Output of a DFT surrogate for possibly hypothetical materials.

Compound; Functional; Interface energy per unit area [J m⁻²]
ScNi2 on ZnTe(001); ML-r2SCAN; 0.37
Be4B/4H-SiC(0001) metal-semiconductor junction; ML-r2SCAN; 1.89
Pt3Sn on CdTe(110); ML-r2SCAN; 0.70
ZrMo2 on Si(001), with segregated Al; ML-r2SCAN; 0.03
Pd3Pb/CdTe(001) metal-semiconductor junction; ML-r2SCAN; 0.46
PtGe2 on AlSb(001); ML-r2SCAN; 0.28
RhBi/Si(001) metal-semiconductor junction; ML-r2SCAN; -0.56
Ni4B3/AlN(10-10) metal-semiconductor junction; ML-r2SCAN; 2.17
V3Si/Ga2AsSb(110) metal-semiconductor junction; ML-r2SCAN; 1.04
HfRh/β-Ga2O3(100) metal-semiconductor junction; ML-r2SCAN; -2.92
TiNi2Ga/InAs(001) metal-semiconductor junction; ML-r2SCAN; 0.64
AuZn/InGaAs2(110) metal-semiconductor junction; ML-r2SCAN; 0.60